Rough figures, taken from calculations and perturbed at random

monoclinic HfO2, niobium in place of one hafnium atom next to a vacant hafnium site
functional: approximate HSE06
remark: Nb_Hf–v_Hf(-4) may not be converged; Nb_Hf–v_Hf(-5) may not be converged; Nb_Hf–v_Hf can rearrange into a lower defect; at or just beyond a band edge in HSE06
position of the -4/-5 level above the VBM: 5.8 eV

LiTaO3 (R3c), interstitial Ru atom in charge state +4, rhombohedral, unpaired electrons: 2
functional: approximate r2SCAN
remark: In r2SCAN the search met a form with two or more host atoms on other elements' sites, 1.9 eV under the path's top
rate-limiting migration barrier (in all three dimensions): 2.92 eV

La2O3, Fe substituting La and migrating via a La vacancy in charge state -3, hexagonal, unpaired electrons: 5
functional: approximate r2SCAN
long-range migration barrier (within the (0 0 1) plane): 1.97 eV

monoclinic ZrO2, C on O's site next to Si on Zr's site
functional: approximate HSE06
E_C − ε(+2/-2): 1.33 eV

Cu2O (Pn-3m), Cl on O's site next to Na on Cu's site
functional: approximate HSE06
remark: Cl_O–Na_Cu(-1) has rearranged away from the named sites; the host may rearrange around Cl_O(-1)
binding energy (positive if they attract) (Fermi level at the conduction band's bottom): 0.63 eV

c-In2O3, nearest-neighbor pair of Si in place of one In atom and Mg on the In site
functional: approximate HSE06
binding energy (positive if they attract) (between neutral defects): 2.56 eV

C-type Sc2O3, zirconium atom occupying a scandium site paired with a vacancy on the oxygen site
functional: approximate HSE06
binding energy (attraction positive) for Zr_Sc(-1) + v_O(0) → Zr_Sc–v_O(-1): 0.5 eV

TiO2, vacancy-assisted F on O sites (with V_O) with charge +3, rutile
functional: approximate HSE06
remark: The guest and the vacancy have formal charges of one sign, so they may repel, and be kept together only by the definition
diffusion barrier (in all three dimensions): 1.87 eV

beta-Ga2O3, In at a site normally held by Ga and Zr substituting for Ga side by side
functional: approximate HSE06
Fermi-level-dependent binding energy at the conduction band's bottom: 0.4 eV

Hf0.5Zr0.5O2 in hafnia's polar orthorhombic form, with Hf and Zr in alternate (001) planes, nearest-neighbor pair of Sr on the Hf site and Al on the Zr site
functional: approximate HSE06
remark: the host may rearrange around Al_Zr–Sr_Hf(0); the host may rearrange around Al_Zr–Sr_Hf(-1)
position of the 0/-1 level above the VBM: 1.45 eV

4H-SiC, Ge substituting for Si and Ti occupying one Si site side by side
functional: approximate HSE06
energy gain upon Ge_Si(0) + Ti_Si(-1) → Ge_Si–Ti_Si(-1): -0.17 eV

low quartz (SiO2), nearest-neighbour pair of the B_Si substitutional defect and H at an interstitial site
functional: approximate HSE06
binding energy evaluated at the valence band's top: 0.06 eV